Estimates, from a fitted model

Columns: ML-estimated thermal conductivity [W/mK]; ML-estimated heat of formation [eV/atom]
CaAgNa (P-62m) 57, -0.17
YSbCo 2.4, -0.76
Mo0.2Nb0.8Se2 3.5, -0.9
Er0.26Ga0.74As 3.8, -0.62
As0.05In0.95HO2 3.6, -1.6
MnAsSe3 3.4, -0.42
Cs6Li6MnCl14 0.66, -2.2
Tl0.3K0.45Ag0.2InTe2 0.38, -0.56
FeScSb 6.6, -0.64
CrSnTe3 (R-3) 1.2, -0.31
Er3SbS6 1.0, -1.8
Fe0.92Cr2S3.85O0.15 2.8, -0.77
TlLiO2 3.9, -1.3
BaFe2As1.76P0.24 (I4/mmm) 2.4, -0.65
Cu2Hg0.9Cd0.1SnS4 (I-42m) 1.7, -0.41
BiAg3NaK2I9 0.19, -0.76